Predictions of a model fitted to DFT for possibly hypothetical materials:

amorphous Al50Ni30Ta20 oxide was studied in ML-r2SCAN+rVV10 (remark: a learned potential made the glass), where its E equals 128 GPa.
Within ML-r2SCAN+rVV10, In–Sb–Te–Se glass (12 at.% In, 29 at.% Sb, 40 at.% Te and 19 at.% Se) (remark: a learned potential made the glass) is found to have an E of 22.9 GPa.
Within ML-r2SCAN+rVV10, BLiON glass (33.9 at.% B, 11.9 at.% Li, 48.7 at.% O and 5.4 at.% N) (remark: a learned potential made the glass) is found to have an E of 53 GPa.
hafnium silicon titanium oxide glass (Hf$_{0.6}$Si$_{0.28}$Ti$_{0.12}$O$_2$) was studied in ML-r2SCAN+rVV10 (remark: a learned potential made the glass), where its E equals 114 GPa.